# A fitted model's guesses for possibly hypothetical materials

| Crystal | Symmetry | Case | Theory | Remark | Result |
|---|---|---|---|---|---|
| Im-3m Li(110) on Pmc21 ScAlN2(010) [wurtzite (10-10)] | - | - | ML-r2SCAN+rVV10 | this method failed a lab check | work of separation 1.55 J m⁻² |
| ZnS | F-43m | Li on Zn's site | ML-r2SCAN with HSE06 band edges | further charges may be stable | E(0/1−) - E_VBM 0.25 eV |
| Fr3Hf12PtO27 | P1 | - | ML-r2SCAN meta-GGA | - | bulk modulus B 100 GPa |
| Eu2Mg4Sn2Ge | P-3m1 | - | ML-HSE06 hybrid DFT | - | estimated energy band gap 0.05 eV |
| LiAc₃YAg₃S₈ | P1 | - | ML-r2SCAN+rVV10 | without LO-TO splitting | ω_max(Γ) 328 1/cm |
| TlSmMo₂O₈ | P4/nnc | - | ML-r2SCAN meta-GGA | - | ε_∞ 3.96 |
| Zn₄WN₄Te | Amm2 | native nitrogen interstitial, defect formation energy minimized over growth conditions | ML-r2SCAN with HSE06 band edges | further charges may be stable | energy of defect formation with the Fermi level at the gap centre 3.30 eV |
| Co₂PtGa | F4̄3m | - | ML-r2SCAN meta-GGA | - | E_f -0.24 eV/atom |
| Cu₃InTiSe₄ | P2₁/m | (001) face | ML-r2SCAN meta-GGA | - | γ_surf 0.11 J m⁻² |
| LaTiTaN4 | P21/c | interstitial H | ML-DD-RSH-CAM | further charges may be stable | E(1+/0) - E_VBM 1.66 eV |
| TiRu5Si4 | P4/mmm | - | ML-r2SCAN meta-GGA | - | estimated energy band gap 0.00 eV |
| BaGaAlO₄ | P6₃ | silicon dopant on an aluminum site, defect formation energy minimized over growth conditions | ML-r2SCAN with HSE06 band edges | further charges may be stable | energy of defect formation with the Fermi level at the gap centre -0.93 eV |